(010)-oriented Ga5Al4Mg6 surface in Cc by ML-r²SCAN → work function φ 4.0 eV